crystal  space group  functional  strongest infrared line's intensity [km/mol]
CoMgGe2O6  P2_1/c  ML-r²SCAN and HSE06  774
AlSO4F  C2/m  ML-r2SCAN meta-GGA  993
AgMgAlS3  Cc  ML-r²SCAN+rVV10 and r²SCAN  380
In2MnY4Li2Se6O5  P-1  ML-r²SCAN and HSE06  2008
Ca2YbTaO6  Pc  ML-r2SCAN meta-GGA  1062
HgCdZn6Te8  Pmn2_1  ML-r²SCAN+rVV10 and r²SCAN  374
Mg3B2N4  R-3m  ML-r2SCAN meta-GGA  3095
MnN2S2  P-1  ML-r²SCAN+rVV10 and PBEsol+U  716
HgLaRbSe3  Cmcm  ML-r²SCAN+rVV10 and r²SCAN  317
Al2Mg5Si2N8  Pbcn  ML-r2SCAN meta-GGA  1777
WScO3  R-3  ML-r²SCAN+U and HSE06  1877
tristrontium tellurate  R-3  ML-r2SCAN meta-GGA  1478
MgCaSrB6O12  P-1  ML-r2SCAN meta-GGA  3165
Bi2SnBa3  Pnma  ML-r²SCAN+rVV10 and r²SCAN  201
AlMnPO  Pmc2_1  ML-r²SCAN+U and HSE06  674
Al(SO3)F  P21/c  ML-r²SCAN+U and HSE06  797